Neural-network predictions for materials that may not exist (not first-principles results).

ML-r²SCAN+rVV10 with HSE06 band edges run on ThO₂ (111) [Fm3̄m]/PbBrF (001) [P4/nmm] finished: ΔEv (ThO₂ relative to PbBrF) = 0.64 eV
ML-r²SCAN+rVV10 with HSE06 band edges run on ZnTe (110) [F4̄3m]/GaAs (110) [F4̄3m], lattice match 4 finished: ΔEv (ZnTe relative to GaAs) = -0.28 eV
ML-r²SCAN+rVV10 with HSE06 band edges run on GeTe (112̄0) [R3m]/InBO₃ (101̄4) [R3̄c] finished: ΔEv (GeTe relative to InBO₃) = 3.78 eV
ML-r²SCAN+rVV10 with HSE06 band edges run on Pm-3m BaZrO3(110) on Fm-3m KCl(100) finished: ΔEv (BaZrO₃ relative to KCl) = 1.07 eV
ML-r²SCAN+rVV10 with HSE06 band edges run on Gd₂Ti₂O₇ (100) [Fd3̄m]/Ge₂As₂Te₅ (0001) [P3̄m1] (remark: 4f levels left out) finished: ΔEv (Gd₂Ti₂O₇ relative to Ge₂As₂Te₅) = -2.48 eV
ML-r²SCAN+rVV10 with HSE06 band edges run on CaSe (100) [Fm3̄m]/ZrO₂ (110) [Pca2₁] finished: ΔEv (CaSe relative to ZrO₂) = 2.51 eV
ML-r²SCAN+rVV10 with HSE06 band edges run on Li₂AgSb (110) [F4̄3m]/CaO₂ (001) [I4/mmm], lattice match 2 finished: ΔEv (Li₂AgSb relative to CaO₂) = 3.55 eV
ML-r²SCAN+rVV10 with HSE06 band edges run on Rb₂HgO₂ (001) [I4/mmm]/RbNdS₂ (0001) [R3̄m] (remark: 4f levels left out) finished: ΔEv (Rb₂HgO₂ relative to RbNdS₂) = -0.60 eV
ML-r²SCAN+rVV10 with HSE06 band edges run on SnO₂ (100) [P4₂/mnm]/GaSb (111)A [F4̄3m] finished: ΔEv (SnO₂ relative to GaSb) = -3.34 eV
ML-r²SCAN+rVV10 with HSE06 band edges run on Pm-3m BaZrO3(110) on P41212 MgAs4(100), fit 2 finished: ΔEv (BaZrO₃ relative to MgAs₄) = -2.85 eV
ML-r²SCAN+rVV10 with HSE06 band edges run on Fm-3m PbSe(100) on P-3m1 MgI2(0001), fit 2 finished: ΔEv (PbSe relative to MgI₂) = 2.39 eV
ML-r²SCAN+rVV10 with HSE06 band edges run on ZnO₂H₂ (001) [P2₁2₁2₁]/Ge (100) [Fd3̄m] finished: ΔEv (ZnO₂H₂ relative to Ge) = -3.81 eV